Machine-learning estimates, not calculations

With estimated r²SCAN+rVV10, we obtain for a film of δ-NbN (100) on L10 MnPt (001) a work of separation of 2.75 J/m2.

Calculations on a film of CsCl-type TmTl (111) on hexagonal PbI2 (0001) with estimated r²SCAN+rVV10 (remark: this method failed a lab check: work of separation) yield a work of separation of 1.12 J/m2.

Calculations on a film of tetragonal NbPd3 (101) on orthorhombic Hf3AlN (001) with estimated r²SCAN+rVV10 yield a work of separation of 3.97 J/m2.

With estimated r²SCAN+rVV10, we obtain for a film of L12 Ni3Si (100) on tetragonal YSi2 (001) a work of separation of 4.42 J/m2.

With estimated r²SCAN+rVV10, we obtain for Pm-3m FeNi3(100) on Pnma Ca2SiO4(100) (remark: this method failed a lab check: work of separation) a work of separation of 0.85 J/m2.

Calculations on a film of hexagonal WSe2 (0001) on orthorhombic TlI (001) with estimated r²SCAN+rVV10 yield a work of separation of 0.29 J/m2.

With estimated r²SCAN+rVV10, we obtain for a film of hexagonal Mo2GaC (10-12) on cubic HfN (100) a work of separation of 2.69 J/m2.

With estimated r²SCAN+rVV10, we obtain for a film of monoclinic InTaO4 (110) on cubic SrO (100) a work of separation of 1.11 J/m2.